Estimates, from a fitted model

Columns: ML-estimated band gap [eV]; ML-estimated room-temperature thermal conductivity [W m⁻¹ K⁻¹]; ML-estimated linear thermal expansion coefficient [10⁻⁶/K]
O2SbTl, 2.27 2.03 15.7
NaCd1.9Cu0.1O4 (Pnma), 2.16 2.15 17.6
Fe2O12W3, 2.43 3.64 3.5
dirubidium pentafluoroaluminate, 9.86 1.59 26.0
Cs2Ge2Se8Zn3, 2.39 0.85 17.6
Al0.17Hg0.83Sb0.1Te0.9, 0.80 0.357 16.6
Li4O3, 4.30 6.5 22.0
Fe2MoO6, 1.72 6.2 8.7
Ca4Nb1.9N0.1WO12, 3.63 1.48 10.7
Ca0.1Ba0.9B6, 2.24 22.4 5.9
Cu0.675Co0.075Ag0.2PbTe2, 0.29 0.56 15.1
GaAs0.8Sb0.2, 0.96 11.6 6.2
BeP2Si, 2.02 65 4.3
CsRbHfSe3 (Cmcm), 2.02 0.66 24.4
Cs2Ge0.6Sn0.4Se3, 2.09 0.463 28.1
BrFHg, 2.97 0.66 27.4
K0.1Na0.9FeS2O8, 2.53 3.50 13.8
Ba2Se4Si (P21/m), 3.02 0.87 16.8
Cd0.7Zn0.3Te (F-43m), 1.70 2.82 6.5
Na0.2LiH1.8N (I-4), 4.02 2.67 25.4
Sn0.3789Mn0.6181Se (Pnma), 1.19 1.24 14.0
Cl9H8N4SbZr2, 3.44 1.13 24.7
Tl2Cd0.9Zn0.1SiTe4, 1.02 0.411 15.9
K2CuGa0.75Al0.25S3 (P21/c), 2.64 0.86 22.7
AgScSe5SmYb, 1.06 0.83 11.9
Na2HgGeS4, 2.62 0.95 16.6
Eu0.2Zn0.8HgGeS4, 2.42 0.99 8.4
BaCu2Ge0.4Sn0.6Se4, 1.61 0.68 12.6
PbBi3.92As0.08Te7, 0.19 1.09 15.5
Cu2HoO11Rh4Y, 1.21 3.61 8.4
Cl4Cu2GaSc, 2.31 0.93 18.6
Zr3Hg2Se7S, 0.94 0.70 10.8